Surrogate-model predictions for possibly hypothetical materials (not first-principles results):

## ZnLa2BaSe5 [P2_1/c, #14]
ML-r2SCAN+rVV10 results
formation energy per atom: -2.04 eV/atom

## Mg8Ge8Sb15As [C2, #5]
ML-HSEsol results
formation energy per atom: -0.13 eV/atom

## Cu3TeS2 [Imm2]
ML-vdW-DF-cx results
formation energy per atom: -0.14 eV/atom

## BeHg2S3 [Cc, #9]
ML-r2SCAN meta-GGA results
formation energy per atom: -0.53 eV/atom

## Li11Se16 [R-3m, #166]
ML-GGA-PBEsol results
formation energy per atom: -0.71 eV/atom

## Cu12GaIr3 [P4/mmm]
ML-r2SCAN meta-GGA results
formation energy per atom: 0.00 eV/atom

## Ga2HgTe2 [P-6m2, #187]
ML-r2SCAN meta-GGA results
formation energy per atom: -0.31 eV/atom

## MgCr3Te6 [P-31m]
ML-r2SCAN meta-GGA results
formation energy per atom: -0.52 eV/atom

## K7Hf4Mn4TlS16 [P3m1]
ML-r2SCAN meta-GGA results
formation energy per atom: -1.52 eV/atom

## Ir3Be2LiKF15 [R-3m, #166]
ML-r2SCAN meta-GGA results
formation energy per atom: -2.35 eV/atom

## Cu3Ga4Mg6Li2 [C2/m, #12]
ML-r2SCAN meta-GGA results
formation energy per atom: -0.18 eV/atom

## Ge2SbSe2 [Fmm2, #42]
ML-rev-vdW-DF2 results
formation energy per atom: -0.12 eV/atom

## BeAg2SiO4 [Pca2_1, #29]
ML-r2SCAN meta-GGA results
formation energy per atom: -1.93 eV/atom

## lithium zinc vanadate [R3, #146]
ML-r2SCAN+U results
formation energy per atom: -2.27 eV/atom

## Au3ZnGa2 [Pmmn]
ML-r2SCAN meta-GGA results
formation energy per atom: -0.17 eV/atom

## Mg2Ca6SrO9 [Cmc2_1, #36]
ML-r2SCAN meta-GGA results
formation energy per atom: -3.06 eV/atom